Surrogate-model predictions

Within ML-r²SCAN+rVV10, P63mc Ru7B3(10-10) on Fm-3m ThN(100) is found to have a work of separation of 3.83 J/m².